Re(0001)/RuB2(110) (ruthenium diboride type) interface | ML-r2SCAN+rVV10 (remark: this method failed a lab check) | work of separation: 4.9 J/m²
Ca-Pt-Zn-Sn compound CaPtZnSn2 in P4/nmm, neutral point defect Vac_Zn, Zn-rich | ML-DFT (r2SCAN) | formation energy: 0.6 eV
ordered CaMg1.5Zn0.5Sb2 in P-3m1, temperature: 300 | ML-r2SCAN+rVV10 | mean lattice thermal conductivity with one isotope of each element at 300 K by the Boltzmann equation in r2SCAN: 2.5 W/(m K)
strontium beryllium zinc germanide (Sr3Be2ZnGe3) in Cmcm, (010) slab | ML-DFT (r2SCAN) | surface energy: 0.8 J/m2
amorphous Hf90Ti6Mo4 oxide | ML-r2SCAN with HSE06's shift (remark: a learned potential made the glass; this method failed a lab check) | estimated Tauc gap: 4.2 eV
orthorhombic ScAlO3(001)/sillenite Bi12SiO20(110) heterostructure | ML-r2SCAN+rVV10 with HSE06 band edges | valence offset (film less substrate): -0.7 eV
amorphous GeSbTeS (atomic ratio Ge:Sb:Te:S = 6:32:28:34) | ML-r2SCAN with HSE06's shift (remark: a learned potential made the glass; this method failed a lab check) | estimated Tauc gap: 1.0 eV
crystalline WZrN2/a-ZrO2 | ML-DFT (r2SCAN) (remark: a learned potential made the glass) | unrelaxed work of separation: 1.7 J/m²
ordered Mn10Si3Sb1.5As1.5 in Pmna | ML-DFT (r2SCAN) | estimated band gap: 0.0 eV
cubic HfC(100)/Ca3GeO(010) [Pnma] interface | ML-r2SCAN+rVV10 (remark: this method failed a lab check) | work of separation: 1.1 J/m²
monolayer MoSe2 on TaSe2 | ML-r2SCAN+rVV10 with HSE06 band edges (remark: this method failed a lab check) | electron barrier: 1.6 eV
Sr3Si2B3N3 in P4/mmm | ML-DFT (r2SCAN) | mean linear thermal expansion at 300 K: 11 ppm/K
film of hexagonal Ti2GaC(0001) on tetragonal YPO4(110) | ML-r2SCAN+rVV10 with HSE06 band edges (remark: this method failed a lab check) | electron barrier: 2.3 eV
Sc-Zr-Ti-Os compound ScZrTiOs3 in P63mc, neutral point defect Vac_Zr, Zr-rich | ML-DFT (r2SCAN) | formation energy: 4.8 eV
Pt8Au7In3 in Cmmm, (331) surface | ML-r2SCAN+rVV10 | work function: 5.1 eV
DyHCl2 in P21/m, point defect Vac_Cl | ML-DD-RSH-CAM (remark: further charges may be stable; 4f levels left out) | transition level above valence band (+1/0): 5.0 eV